Output of a DFT surrogate for materials that may not exist (not first-principles results)

Pr2Sm3Er3S12 (space group P2), at 300 K by ML-DFT-r2SCAN -> frequency at 50% cumulative lattice thermal conductivity 38 cm⁻¹
Zr4Al3Si (space group Iba2) by ML-DFT-r2SCAN -> ε2 at 1 eV excluding the intraband (Drude) term 24
SmNiSn (space group Pnma) by ML-DFT-r2SCAN -> real part of the dielectric constant at a wavelength of 633 nm 3
Ba4Hf3O10 (space group Fmm2) by ML-DFT-r2SCAN -> second-order elastic constant C13 77 GPa